Estimates from a network trained on simulations for real and hypothetical materials (not first-principles results).

We ran ML-r2SCAN on V4ZnGeC2 [P-6m2] and found that its resistivity times mean free path along worst axis is 32.8 ×10⁻¹⁶ Ω m².

When AgZn2MnS4 [I-42m] is calculated with ML-r²SCAN+rVV10, the highest plasma frequency is 2.16 eV.

When EuYV2O8 [I-4m2] is calculated with ML-r²SCAN shifted to the HSE06 gap, the efficiency of an ideal solar cell 0.5 μm thick by direct absorption is 1.1 %.

When Rb2CaSnTe4 [I-42m] is calculated with ML-r²SCAN with spin–orbit coupling, the valence spin splitting coefficient α is 0.1233 eV Å.

When a-C82B18 (ρ = 2.338 g/cm³) is calculated with ML-r²SCAN+rVV10 (remark: a learned potential made the glass; the potential biases the coordination), the mean coordination is 3.3.

We ran ML-r²SCAN+U on Ho3Sc2IrO9 [Pnma] and found that its hole density of states mass is 6.0 m_e.

When I2Zn3S7 [Cmc2_1] (at 300 kelvin) is calculated with ML-r²SCAN+rVV10, the median free path (heat carriers) is 23.1 nm.

When Rh3Sn3Al2 [C2/m] is calculated with ML-r2SCAN, the interband ε2 (2 eV) is 17.3.